Output of a DFT surrogate for materials that may not exist (not first-principles results):

At the ML-r2SCAN meta-GGA level, tetragonal PtAg2Au9 (P4/mmm) shows a predicted band gap of 0.00 eV.

At the ML-r2SCAN+rVV10 level, amorphous Ge17Si17Sb9Se57 (remark: a learned potential made the glass) shows a density of 4.13 g/cm³.

According to ML-r2SCAN+rVV10, monoclinic SnGeS2 (P2_1/c) (temperature: 300) has a mean lattice thermal conductivity with one isotope of each element at 300 K by the Boltzmann equation in r2SCAN of 2.11 W/(m K).

At the ML-HSE06 hybrid DFT level, orthorhombic MgCo4O8 (Cmmm) shows an electronic permittivity of 6.22.

According to ML-r2SCAN with HSE06 band edges, an O(i) center in trigonal ZnPtTeO6 (P312) (in the growth that favours it most) (remark: further charges may be stable) has a formation energy with Fermi level in mid gap of 3.37 eV.

At the ML-r2SCAN meta-GGA level, hexagonal Zr9Mo4Al (P6_3/mmc) (remark: without LO-TO splitting) shows a top optical phonon of 282 cm⁻¹.

At the ML-r2SCAN+rVV10 level, amorphous Sb-S-Se (27 at.% S and 19 at.% Se, balance Sb) (remark: a learned potential made the glass) shows a Young's modulus of 23.0 GPa.

According to ML-r2SCAN meta-GGA, orthorhombic Ti3CoN (Cmcm) has a predicted band gap of 0.00 eV.

According to ML-r2SCAN+U+rVV10, triclinic GeMo2F12(011) surface (P-1) (from the bulk band edges) has an ionization potential of 8.59 eV.

At the ML-r2SCAN with hybrid band edges level, the 1L-WS2/amorphous Sc0.8Ti0.2O1.6 interface (remark: a learned potential made the glass; this method failed a lab check) shows an electron barrier of 1.75 eV.

According to ML-r2SCAN with HSE06 band edges, a Hf5Si3/diamond (001) Schottky junction (remark: this method failed a lab check) has an electron barrier of 3.96 eV.

According to ML-r2SCAN with HSE06 band edges, a CaSi/GaP (110) Schottky junction (remark: this method failed a lab check) has an electron barrier of 1.09 eV.